Surrogate-model predictions

1. zinc-blende CdTe (F-43m), complex formed by strontium on the cadmium site and chromium at an interstitial site: estimated hybrid DFT (HSE06) (remark: shallow levels aren't counted) transition level above valence band (+2/+1) 0.38 eV
2. cubic BN (F-43m), complex formed by lithium on the boron site and sodium on the boron site: surrogate hybrid DFT (HSE06) binding energy (positive if they attract) (Li_B(-1) + Na_B(0) → Li_B–Na_B(-1)) 2.01 eV
3. bixbyite In<sub>2</sub>O<sub>3</sub>, complex formed by an oxygen vacancy and sodium at an interstitial site: ML-predicted hybrid DFT (HSE06) binding energy (positive if they attract) (Fermi level at the host's own trapped hole's level) -0.65 eV
4. ZrO2 (P21/c), Co migration by the interstitial mechanism, monoclinic, charge +2: ML-hybrid DFT (HSE06) migration barrier 3.1 eV
5. α-Al<sub>2</sub>O<sub>3</sub>, complex formed by molybdenum on the aluminum site and zirconium on the aluminum site: ML-hybrid DFT (HSE06) binding energy (positive if they attract) (Mo_Al(0) + Zr_Al(+1) → Mo_Al–Zr_Al(+1)) 0.42 eV
6. wurtzite GaN, Sr<sub>i</sub> migration, doubly positive: ML-estimated DFT (r2SCAN) migration barrier 1.14 eV
7. monoclinic HfZrO<sub>4</sub> (Pc), complex formed by phosphorus on the oxygen site and tantalum on the hafnium site, chemically ordered alloy: surrogate hybrid DFT (HSE06) binding energy (positive if they attract) (P_O(-1) + Ta_Hf(-1) → P_O–Ta_Hf(-2)) 0.62 eV
8. m-HfO<sub>2</sub>, complex formed by lanthanum on the hafnium site and selenium on the oxygen site: ML-hybrid DFT (HSE06) binding energy (positive if they attract) (La_Hf(+1) + Se_O(+6) → La_Hf–Se_O(+7)) 1.22 eV
9. fluorite-type CaF<sub>2</sub>, N<sub>i</sub> migration, triply positive: estimated hybrid DFT (HSE06) migration barrier 1.05 eV
10. diamond-cubic Ge, complex formed by a zinc substitutional and cobalt at an interstitial site: estimated hybrid DFT (HSE06) binding energy (positive if they attract) (between neutral defects) 1.52 eV
11. cubic diamond (C), complex formed by a boron substitutional and a silicon substitutional: ML-predicted hybrid DFT (HSE06) binding energy (positive if they attract) (Fermi level at the conduction band's bottom) -1.37 eV
12. rutile SnO<sub>2</sub> (P4<sub>2</sub>/mnm), complex formed by indium on the tin site and cobalt at an interstitial site: ML-hybrid DFT (HSE06) (remark: shallow levels aren't counted) transition level below conduction band (+1/0) 0.26 eV
13. diamond cubic Si, complex formed by a silver substitutional and a gallium substitutional: ML-predicted hybrid DFT (HSE06) (remark: shallow levels aren't counted) transition level above valence band (0/-1) 0.66 eV
14. bixbyite Sc<sub>2</sub>O<sub>3</sub>, Sn<sub>i</sub> migration, net charge 0: ML-hybrid DFT (HSE06) migration barrier 1.3 eV
15. quartz (SiO<sub>2</sub>) (P3<sub>2</sub>21), complex formed by copper at an interstitial site and sodium at an interstitial site: estimated hybrid DFT (HSE06) (remark: shallow levels aren't counted) transition level above valence band (0/-2) 7.69 eV
16. 4H-SiC (P6<sub>3</sub>mc), complex formed by titanium on the silicon site and titanium on the silicon site: ML-predicted hybrid DFT (HSE06) (remark: shallow levels aren't counted) transition level above valence band (0/-1) 2.85 eV
17. hexagonal La2O3 (P-3m1), Nb on La's site next to interstitial H: ML-estimated hybrid DFT (HSE06) (remark: shallow levels aren't counted) transition level above valence band (+3/+1) 3.03 eV
18. 2H-MoS2 (P63/mmc), Mg on Mo's site next to interstitial Ni: ML-estimated hybrid DFT (HSE06) (remark: shallow levels aren't counted) transition level above valence band (0/-1) 0.34 eV
19. CuAu-I ordered InGaAs<sub>2</sub>, complex formed by zirconium on the gallium site and an indium vacancy, chemically ordered alloy: estimated hybrid DFT (HSE06) binding energy (positive if they attract) (Zr_Ga(+1) + v_In(-1) → Zr_Ga–v_In(0)) 0.52 eV
20. α-quartz GeO2 (P3121), Fe on Ge's site next to Si on Ge's site: ML-estimated hybrid DFT (HSE06) binding energy (positive if they attract) (Fermi level at the conduction band's bottom) 0.1 eV
21. LaAlO3 (R-3c), Sn migration by the interstitial mechanism, rhombohedral, charge 0: estimated DFT (r2SCAN) migration barrier 1.05 eV
22. rutile TiO<sub>2</sub>, complex formed by beryllium at an interstitial site and manganese at an interstitial site: ML-estimated hybrid DFT (HSE06) binding energy (positive if they attract) (Be_i(+2) + Mn_i(+1) → Be_i–Mn_i(+3)) 0.25 eV
23. alpha-SnO (P4/nmm), complex formed by iron on the tin site and silicon on the tin site: ML-hybrid DFT (HSE06) binding energy (positive if they attract) (Fe_Sn(+1) + Si_Sn(0) → Fe_Sn–Si_Sn(+1)) 0.08 eV
24. YF3 (Pnma), B migration by the interstitial mechanism, orthorhombic, charge +3: surrogate DFT (r2SCAN) migration barrier 1.01 eV